Learned estimates of DFT results for possibly hypothetical materials

Within ML-DFT (r2SCAN), a-SiO2/a-HfO2 (oxide layer: 75% V + 25% Tc) (remark: a learned potential made the glass; this method failed a lab check; the HfO2 is largely crystalline) is found to have a ΔVth of -0.23 V.
In0.375Ga0.625As0.0625Sb0.9375/Al0.1875Ga0.8125As0.125Sb0.875 on InAs(001) was studied in ML-HSE06+SOC (remark: this method failed a lab check), where its conduction-band offset (Al0.1875Ga0.8125As0.125Sb0.875 minus In0.375Ga0.625As0.0625Sb0.9375) equals 0.2 eV.
Within ML-DD-RSH-CAM, O on Cl's site in GdOCl in P4/nmm (remark: further charges may be stable) is found to have an acceptor level (0/−) above Ev of 3.2 eV.
The (11-20) surface of AgGeAsSe in No. 160 was studied in ML-BEEF-vdW, on RPBE's structures, where its O adsorption energy (BEEF-vdW) equals 0.6 eV.
The (10-11) surface of ZnPtPdLa in No. 160 was studied in ML-DFT (r2SCAN), where its work function Φ equals 3.2 eV.
Within ML-hybrid DFT (HSE06), Pd5AlSb in P4/mmm is found to have a predicted band gap Eg of 0.0 eV.
PdNi3V in No. 8 was studied in ML-DFT (r2SCAN), where its plasma frequency equals 2.9 eV.
Within ML-HSE06+SOC, Al0.4375Ga0.5625As0.5625P0.4375/Si0.1875Ge0.8125 on Si0.5Ge0.5(001) (remark: this method failed a lab check) is found to have a conduction-band offset (Si0.1875Ge0.8125 minus Al0.4375Ga0.5625As0.5625P0.4375) of 0.0 eV.
Within ML-DFT (r2SCAN), Ru5Ti4Sb2 in No. 164 is found to have a plasma frequency of 1.8 eV.
Within ML-r2SCAN and HSE06, NbBiY2O8 in No. 65 is found to have a total (electronic + ionic) dielectric constant of 28.
Within ML-r2SCAN+rVV10, a-GaTeSe (atomic ratio Ga:Te:Se = 16:27:57) (remark: a learned potential made the glass) is found to have a density of 4.9 g/cm^3.
P-3m1 HfS2(0001) on P42/mnm MnO2(100) was studied in ML-r2SCAN+rVV10 with HSE06 band edges, where its valence-band offset (HfS2 minus MnO2) equals 1.0 eV.
a rhombohedral Sb2Te3 (0001)/orthorhombic SrBi2Ta2O9 (100) junction was studied in ML-r2SCAN+rVV10 with HSE06 band edges, where its valence-band offset (Sb2Te3 minus SrBi2Ta2O9) equals 3.1 eV.
Within ML-r2SCAN with HSE06 band edges, Ga2AsP (110) covered by Pt5Ga3 (remark: this method failed a lab check) is found to have an electron injection barrier of 1.1 eV.
Within ML-r2SCAN with HSE06 band edges, diamond (111) covered by NbPd3 (remark: this method failed a lab check) is found to have an electron injection barrier of 4.1 eV.
Within ML-hybrid DFT (HSE06), amorphous Ga18S5Se77 (remark: a learned potential made the glass) is found to have a predicted band gap excluding tail states of 1.8 eV.